Values estimated by a neural network for materials that may not exist

[ML-DFT (r2SCAN)] FeAl₅PSe₇ (P1): separation of the two highest valence bands in the VBM spin channel = 0.935 eV
[ML-DFT (r2SCAN)] In₂LiSc₆ (P6̄2m): lateral contraction ratio ν = 0.245
[ML-DFT (r2SCAN)] ZnK₄Sb₂ (C222₁): volume = 40.4 Å³ per atom
[ML-DFT (r2SCAN)] V2Rh3Pt3 (Pmmm): minimum plasma frequency = 4.40 eV